At the ML-r2SCAN+U level, CaNi$_{7}$O$_{12}$ in Im-3 shows an elastic tensor component C$_{11}$ of 324 GPa.